Machine-learning estimates for possibly hypothetical materials (not simulated directly)

Formula & Space group & System & Functional & Remark & Result \\
\hline
film of Pt (001) on rutile-structured TiO$_2$ (110) & - & - & ML-r²SCAN+rVV10 with HSE06 band edges & - & n-type barrier height 0.69 eV \\
AlP$_{0.1875}$Sb$_{0.8125}$/Hg$_{0.3125}$Zn$_{0.6875}$Se$_{0.1875}$Te$_{0.8125}$ heterojunction (substrate: GaAs(001)) & - & - & ML-HSE06 + spin-orbit coupling & this method failed a lab check & valence band offset E$_v$(AlP$_{0.1875}$Sb$_{0.8125}$) − E$_v$(Hg$_{0.3125}$Zn$_{0.6875}$Se$_{0.1875}$Te$_{0.8125}$) 0.09 eV \\
Ca$_6$Ni$_3$Sn$_3$Ir$_{25}$ & C2 & - & ML-DFT-r2SCAN & - & ω$_p$ 2.24 eV \\
RbNa(SH)2 & I4/m & (210) surface & ML-r²SCAN+rVV10 & - & ionization potential (IP) 4.95 eV \\
RhW$_2$N$_3$ & P$\bar{6}$m2 & (10$\bar{1}$0) surface plane & ML-DFT-r2SCAN & - & surface formation energy 2.55 J m⁻² \\
LiInMo$_2$O$_8$ & C2/c & - & ML-DFT-HSE06 & - & predicted E$_g$ 4.07 eV \\
amorphous germanium-silicon-tellurium (31 at.% Ge, 9 at.% Si and 60 at.% Te) & - & - & ML-r²SCAN+D3 & a learned potential made the glass & formation energy E$_f$ 0.05 eV atom⁻¹ \\
Ti$_2$BeCe$_2$C & P$\bar{6}$m2 & (0001) surface plane & ML-DFT-r2SCAN & - & surface formation energy 1.18 J m⁻² \\
KNaZnH4 & P21/m & - & ML-DFT-r2SCAN & - & effective hole mass 1.93 m0 \\
orthorhombic Al$_4$CO$_4$ (110)/tetragonal SnO$_2$ (100) junction & - & - & ML-r²SCAN+rVV10 & this method failed a lab check & W$_{sep}$ 1.49 J m⁻² \\
La2CoWS6 & P-1 & neutral Co vacancy, Co-rich & ML-r²SCAN+U & - & formation enthalpy 0.62 eV \\
a-Zr$_{11.4}$P$_{8.9}$Ta$_{6.2}$Te$_{4.3}$O$_{69.2}$ & - & - & ML-r²SCAN with HSE06's shift & a learned potential made the glass; this method failed a lab check & predicted optical band gap E$_g$ from the Tauc plot 4.61 eV \\
amorphous P36S20Si44 & - & - & ML-r²SCAN+rVV10 & a learned potential made the glass & ΔE$_f$ -0.14 eV atom⁻¹ \\
ScPt/InAlAs$_2$ (110) contact & - & - & ML-r²SCAN with HSE06 band edges & this method failed a lab check & n-type barrier height 0.39 eV \\
AgNiInCl$_6$ & P$\bar{3}$1c & - & ML-r²SCAN+U and HSE06 & - & static relative permittivity 6.38 \\
Rb2AlGaS6 & P213 & As on S's site & ML-r²SCAN with HSE06 band edges & further charges may be stable & (0/-) charge transition level above the VBM 1.57 eV \\
LaNb(PO$_4$)$_2$(SO$_4$) & Cc & - & ML-DFT-r2SCAN & - & high-frequency dielectric constant ε$_∞$ 3.03 \\
Cd$_3$TeO$_5$ & P3$_1$21 & - & ML-r²SCAN+rVV10 & - & effective hole mass 2.56 m0 \\
Cs$_2$Al$_2$Sb$_2$O$_7$ & P$\bar{3}$m1 & - & ML-r²SCAN+rVV10 & - & formation energy from the elements -2.38 eV atom⁻¹ \\
MoSbSe & P$\bar{3}$m1 & - & ML-DFT-r2SCAN & - & r2SCAN-calculated ε$_{inf}$ 16.9 \\
amorphous molybdenum-boron-nitrogen (58 at.% Mo, 9 at.% B and 33 at.% N) & - & - & ML-DFT-r2SCAN & a learned potential made the glass; the modulus is about 15% above a fully relaxed glass's & Young's modulus of elasticity 224 GPa \\
Pb4SnF10 & R-3m & F migration by the vacancy mechanism, charge: -1, path: the easiest & ML-r²SCAN on a learned potential's paths & - & migration energy 0.18 eV \\
ScMgNiZr2Ag10 & P4mm & - & ML-DFT-r2SCAN & - & predicted E$_g$ 0.00 eV \\
NdInVN$_3$ & P2$_1$/c & - & ML-DFT-r2SCAN & 4f levels left out & predicted E$_g$ 0.43 eV \\